- Bi₂Te₃ monolayer/Sn(101) interface: ML-r2SCAN+rVV10 with HSE06 band edges (remark: this method failed a lab check) n-type SBH -0.7 eV
- Ni₃ZnAl₄Li₁₀ (P6₃/m, no. 176): ML-r2SCAN G 27 GPa
- Pm-3n V3Si(110) on R3m NiS(02-21): ML-r2SCAN+rVV10 (remark: this method failed a lab check) separation work 4.6 J/m²
- crystalline Ag₃MoN₄ on top of amorphous HfO₂: ML-r2SCAN (remark: a learned potential made the glass; this method failed a lab check) effective work function (EWF) 4.3 eV
- lanthanum tritelluride (Cmcm, no. 63): ML-PBEsol+SOC ρ(300 K) 26 μΩ cm
- ScCu₃Se₃ (R3̄, no. 148), Se vacancy: ML-HSE06 (remark: further charges may be stable) ε(0/-) − E_v 1.2 eV
- Tl2HgF4 (P4/mmm): ML-r2SCAN (remark: without LO-TO splitting) highest phonon wavenumber at q = 0 (without LO–TO splitting) 367 1/cm
- Ra₂SO₅ (C2/c, no. 15): ML-HSE06 predicted VBM–CBM gap 5.2 eV